{"formula": "orthorhombic CdBeSe2", "sg": "Pmn21, no. 31", "xc": "ML-r2SCAN+rVV10", "electron effective mass [m0]": 0.196}
{"formula": "BaSeO4", "sg": "I41/a", "xc": "ML-r2SCAN meta-GGA", "electron effective mass [m0]": 0.58}